Estimated by a model fitted to DFT

| crystal | functional | remark | interfacial work of separation [J m-2] |
|---|---|---|---|
| film of orthorhombic V2MoO8(010) on cubic ZrO2(110) | ML-r2SCAN+rVV10 | - | 1.41 |
| R-3m PtCoO2(0001) on P42/mnm ZnF2(100) | ML-r2SCAN+rVV10 | this method failed a lab check: work of separation | 1.85 |
| film of monoclinic Pt3Si(11-1) on tetragonal InPS4(100) | ML-r2SCAN+rVV10 | this method failed a lab check: work of separation | 1.15 |
| film of tetragonal Ta2B(001) on tetragonal Sr2TiO4(001) | ML-r2SCAN+rVV10 | this method failed a lab check: work of separation | 1.51 |
| Fm-3m NaCl(110) on F-43m GaAs(110) | ML-r2SCAN+rVV10 | - | 0.65 |
| P63/mmc Zr(10-11) on P6/mmm YCu5(10-10) | ML-r2SCAN+rVV10 | - | 3.33 |
| film of cubic ZrMo2(110) on cubic LaRh2(110) | ML-r2SCAN+rVV10 | - | 4.95 |
| film of cubic TaN(100) on hexagonal Ti(10-10) | ML-r2SCAN+rVV10 | - | 3.89 |